{"formula": "La3BS6", "sg": "No. 4", "xc": "ML-r2SCAN meta-GGA", "formation enthalpy [eV per atom]": -2.0}
{"formula": "antifluorite magnesium silicide", "case": "Si hopping between interstitial positions, path: the easiest", "xc": "ML-HSE06 on a learned potential's paths", "activation barrier for hopping [eV]": 1.2}
{"formula": "BaSnS3 (103) surface", "sg": "No. 62", "case": "from the bulk band edges", "xc": "ML-HSE06 hybrid DFT", "ionisation energy [eV]": 6.0}
{"formula": "Cs3GeSe3", "sg": "C2/m", "case": "neutral Se vacancy, Se-rich", "xc": "ML-r²SCAN+rVV10", "defect formation enthalpy ΔHf [eV]": 2.1}
{"formula": "Zr4AlN3", "sg": "No. 194", "xc": "ML-r2SCAN meta-GGA", "plasma frequency ωp [eV]": 2.8}
{"formula": "melt-quenched amorphous silicon yttrium lanthanum oxynitride (Si0.79Y0.12La0.09O1.309N0.391)", "xc": "ML-r2SCAN meta-GGA", "remark": "a learned potential made the glass", "formation energy E_f [eV per atom]": -2.6}
{"formula": "Pt3Rh on amorphous Al2O3", "xc": "ML-r2SCAN meta-GGA", "remark": "a learned potential made the glass", "work of adhesion Wad for rigid separation [J m-2]": 1.2}
{"formula": "film of rhombohedral Bi2Se3(0001) on cubic CuI(111)A", "xc": "ML-r²SCAN+rVV10 with HSE06 band edges", "VBM of Bi2Se3 relative to CuI [eV]": -0.7}